Surrogate-model predictions

With estimated HSE06, we obtain for the Na–Cr complex (Na_Ga–Cr_i) in gallium arsenide GaAs (remark: shallow levels aren't counted) an acceptor ionization energy (-1/0) of 0.77 eV.
Calculations on the Pt–Cr complex (Pt_Si–Cr_i) in Si with ML-predicted HSE06 (remark: shallow levels aren't counted) yield a donor ionization energy (0/+1) of 0.78 eV.
Calculations on migration of the Fe interstitial in wurtzite BeO (+2 charge state) with estimated HSE06 yield a migration barrier of 1.35 eV.
With ML-predicted HSE06, we obtain for the As–W complex (As_Sr–W_Ti) in tetragonal SrTiO3 a binding energy Eb for (As_Sr–W_Ti)^-2 formed from As_Sr^-1 + W_Ti^0 + e⁻ (positive = bound) of 0.43 eV.
With ML-HSE06, we obtain for Ta on Al's site next to Zr on Al's site in alpha-Al2O3 in R-3c a binding energy Eb for (Ta_Al–Zr_Al)^0 formed from Ta_Al^0 + Zr_Al^0 (positive = bound) of 1.52 eV.
Calculations on the Sb–Cl complex (Sb_Si–Cl_i) in 4H-SiC with ML-HSE06 yield a binding energy Eb for (Sb_Si–Cl_i)^+2 formed from Sb_Si^+1 + Cl_i^+1 (positive = bound) of -0.56 eV.
Calculations on the Hf–K complex (Hf_Al–K_i) in aluminum arsenide AlAs with ML-estimated HSE06 yield a binding energy Eb for (Hf_Al–K_i)^+2 formed from Hf_Al^+1 + K_i^+1 (positive = bound) of -0.2 eV.
With estimated HSE06, we obtain for the Cu–F complex (Cu_i–F_i) in quartz (SiO2) in P3_221 a binding energy Eb for (Cu_i–F_i)^0 formed from Cu_i^+1 + F_i^-1 (positive = bound) of 1.45 eV.
Calculations on the S–Be complex (S_O–Be_i) in C-type Y2O3 with surrogate HSE06 yield a binding energy Eb for neutral pair from neutral constituents (positive = bound) of 0.37 eV.
With ML-HSE06, we obtain for the As–Sc complex (As_S–Sc_W) in 2H-WS2 a binding energy Eb for neutral pair from neutral constituents (positive = bound) of 0.46 eV.
Calculations on the O–Zr complex (O_S–Zr_Mo) in molybdenite (MoS2) in P6_3/mmc with ML-HSE06 yield a binding energy Eb for (O_S–Zr_Mo)^-2 formed from O_S^0 + Zr_Mo^-2 (positive = bound) of 0.38 eV.
Calculations on Cd on In's site next to Mn on In's site in CuAu-I ordered InGaAs2 in P-4m2 (an ordered alloy) with ML-estimated HSE06 (remark: shallow levels aren't counted) yield a trap level Et − Ev (-2/-1) of 0.47 eV.